Crystal & Theory & Remark & Result \\
\hline
a-Sc$_{20.3}$Si$_{20.3}$O$_{36.2}$N$_{23.2}$ & ML-r²SCAN & a learned potential made the glass & predicted bandgap with tail states 3.0 eV \\
a-Ta$_{15.4}$Si$_{11.7}$Sc$_{4.4}$O$_{68.5}$ & ML-r²SCAN & a learned potential made the glass & predicted bandgap with tail states 3.9 eV \\
amorphous As95Mg5 oxide & ML-HSE & a learned potential made the glass & predicted bandgap with tail states 4.3 eV \\
amorphous Mg19Se45Te36 & ML-HSE & a learned potential made the glass & predicted energy gap excluding band tails 1.7 eV \\